Surrogate-model predictions

| Formula | Method | Remark | Work of separation [J/m²] |
|---|---|---|---|
| Fe(110) [Im-3m] grown on Sb2Se3(100) [Pnma] | ML-r²SCAN+rVV10 | this method failed a lab check: work of separation | 2.04 |
| Fm-3m PtIn2(111) on P63/mmc MoSe2(0001) | ML-r²SCAN+rVV10 | this method failed a lab check: work of separation | 0.49 |
| I4/mcm TlInSe2(100) on Cmcm La3TaO7(110) | ML-r²SCAN+rVV10 | - | 0.57 |
| SrMg(110) [Pm-3m] grown on MoSe2(0001) [P6_3/mmc] | ML-r²SCAN+rVV10 | this method failed a lab check: work of separation | 0.88 |
| P6/mmm LaZn5(10-10) on P4/nmm LaOCl(001) | ML-r²SCAN+rVV10 | this method failed a lab check: work of separation | 0.62 |
| K(110) on V-ended V2AlC(0001) (211 MAX structure) | ML-r²SCAN+rVV10 | this method has passed no lab check, and failed one on pairs that react | 1.04 |
| NbN(100) [Fm-3m] grown on Ca2PI(10-14) [R-3m] | ML-r²SCAN+rVV10 | this method failed a lab check: work of separation | 0.73 |
| TiPtGe(110) [F-43m] grown on Rb2Se(110) [Fm-3m] | ML-r²SCAN+rVV10 | - | 1.13 |
| TiAlN2(110) [P4/mmm] [rock salt (100)] grown on CuAl2(211) [I4/mcm] | ML-r²SCAN+rVV10 | - | 1.52 |
| NdHg(111) [Pm-3m] grown on FePt(001) [P4/mmm] | ML-r²SCAN+rVV10 | - | 3.33 |
| WTe2(001) [Pmn2_1] grown on ThNi2(0001) [P6/mmm] | ML-r²SCAN+rVV10 | - | 1.42 |
| CuZn(110) deposited on ζ-Fe2N-type Mo2C(110) | ML-r²SCAN+rVV10 | this method has passed no lab check, and failed one on pairs that react | 3.24 |